Machine-learning estimates, not calculations

Crystal, Method, Remark, W_sep [J m-2]
LaSe(100)/Cu2ZnSiS4(010), ML-r2SCAN+rVV10, this method failed a lab check: work of separation, 0.7